These calculated values have been blurred a little, so none is exact

Calculations on the Au_Si-Na_i pair in diamond cubic Si (space group Fd-3m) with approximate HSE06 yield an energy lowering upon pairing, Au_Si(-1) + Na_i(+1) + 2 e⁻ → Au_Si–Na_i(-2) of 0.9 eV.